Please note that all values here are machine-learned estimates of the indicated method's results, not actual calculations or measurements. Some random noise has been added.

Estimated HSE06 puts the binding energy (positive if they attract) (between neutral defects) for Cl on Si's site next to interstitial Pd in diamond cubic Si (Fd-3m) at 2.04 eV.
Within the estimated r2SCAN approximation, the best-site segregation energy (interface minus semiconductor interior) for TiGe₂ (C54) on SiGe(001) with platinum at an interstitial site at the interface (remark: an idealized interface) takes the value -2.63 eV.
The estimated r2SCAN functional places the separation energy per unit area (after relaxation, impurity kept on the side that minimizes the energy) for a film of Rh(111) on SrHfO₃(001) with aluminum at an areal density of 9.6 nm^-2 at the interface (remark: not checked against measurements) at 1.68 J/m2.
The estimated HSE06 functional places the association energy (positive means attraction) for neutral defects for the complex formed by In on the Al site and Be on the Al site (In_Al–Be_Al) in θ-Al₂O₃ (C2/m) at 1.1 eV.
